Surrogate-model predictions for real and hypothetical materials (not calculations)

Within ML-r²SCAN+rVV10, cubic Ba12Ca4Ni3Bi4Ir9 (Pm-3m) is found to have a free-carrier plasma frequency of 1.92 eV.
SrYCu2 (P4/mmm) was studied in ML-r2SCAN, where its free-carrier plasma frequency equals 4.75 eV.